Surrogate-model predictions

{"formula": "molybdenum", "case": "diffusion of the Zn_Mo-Va_Mo complex", "xc": "ML-DFT-r2SCAN", "migration barrier [eV]": 1.53}
{"formula": "bulk 2H-tungsten(IV) sulfide", "case": "As_i diffusion, q = +1", "xc": "surrogate DFT-r2SCAN", "migration barrier [eV]": 0.87}
{"formula": "CaF2", "sg": "Fm-3m", "case": "Mo migration by the interstitial mechanism, fluorite-type, charge +2", "xc": "ML-DFT-HSE06", "migration barrier [eV]": 2.07}
{"formula": "zinc-blende ZnS", "case": "Al_i diffusion, q = -1", "xc": "ML-DFT-r2SCAN", "migration barrier [eV]": 1.02}
{"formula": "titanium(III) nitride", "case": "diffusion of the Sc_N-Va_N complex", "xc": "estimated DFT-r2SCAN", "migration barrier [eV]": 3.66}
{"formula": "fluorite-type cobalt disilicide", "case": "diffusion of the Ca_Co-Va_Co complex", "xc": "estimated DFT-r2SCAN", "migration barrier [eV]": 2.78}
{"formula": "elemental silicon", "case": "Fe_i diffusion, q = +2", "xc": "ML-predicted DFT-r2SCAN", "migration barrier [eV]": 0.75}
{"formula": "aluminium arsenide", "case": "Mo_i diffusion, q = +1", "xc": "ML-estimated DFT-r2SCAN", "migration barrier [eV]": 1.5}
{"formula": "orthorhombic nickel monosilicide", "case": "diffusion of the Sr_Si-Va_Si complex", "xc": "ML-predicted DFT-r2SCAN", "migration barrier [eV]": 2.11}
{"formula": "corundum aluminum(III) oxide", "case": "Fe_i diffusion, q = 0", "xc": "ML-predicted DFT-r2SCAN", "migration barrier [eV]": 2.04}
{"formula": "C", "sg": "Fd-3m", "case": "As migration by the interstitial mechanism, diamond-cubic, charge +1", "xc": "ML-estimated DFT-r2SCAN", "migration barrier [eV]": 4.46}
{"formula": "bulk 2H-tungsten(IV) selenide", "case": "Be_i diffusion, q = +2", "xc": "ML-estimated DFT-HSE06", "migration barrier [eV]": 0.8}
{"formula": "ZnTe", "sg": "F-43m", "case": "C migration by the interstitial mechanism, zinc-blende, charge 0", "xc": "surrogate DFT-HSE06", "migration barrier [eV]": 0.79}
{"formula": "bixbyite yttrium sesquioxide", "case": "interstitial vanadium diffusion, q = +3", "xc": "ML-DFT-r2SCAN", "migration barrier [eV]": 1.8}
{"formula": "4H-carborundum", "case": "Ca_i diffusion, q = +2", "xc": "surrogate DFT-r2SCAN", "migration barrier [eV]": 2.22}
{"formula": "zircon-type ZrSiO4", "case": "La_i diffusion, q = +3", "xc": "surrogate DFT-r2SCAN", "migration barrier [eV]": 0.61}
{"formula": "GaN", "sg": "P63mc", "case": "Ni migration by the interstitial mechanism, wurtzite, charge +3", "xc": "surrogate DFT-HSE06", "migration barrier [eV]": 1.44}
{"formula": "GaSb", "sg": "F-43m", "case": "Hf migration by the interstitial mechanism, zinc-blende, charge +1", "xc": "ML-predicted DFT-r2SCAN", "migration barrier [eV]": 1.74}
{"formula": "rhombohedral lithium metatantalate", "case": "N_i diffusion, q = +1", "xc": "estimated DFT-r2SCAN", "migration barrier [eV]": 1.28}
{"formula": "rhombohedral lanthanum aluminium oxide", "case": "Ta_i diffusion, q = +3", "xc": "estimated DFT-r2SCAN", "migration barrier [eV]": 1.85}
{"formula": "zinc monoxide", "case": "Ni_i diffusion, q = 0", "xc": "ML-estimated DFT-r2SCAN", "migration barrier [eV]": 0.72}
{"formula": "zircon-type hafnium(IV) silicate", "case": "interstitial vanadium diffusion, q = +5", "xc": "estimated DFT-r2SCAN", "migration barrier [eV]": 0.87}
{"formula": "bixbyite scandium sesquioxide", "case": "S_i diffusion, q = -2", "xc": "ML-DFT-HSE06", "migration barrier [eV]": 1.85}
{"formula": "YOF", "sg": "R-3m", "case": "Sn migration by the interstitial mechanism, rhombohedral, charge 0", "xc": "ML-estimated DFT-r2SCAN", "migration barrier [eV]": 1.58}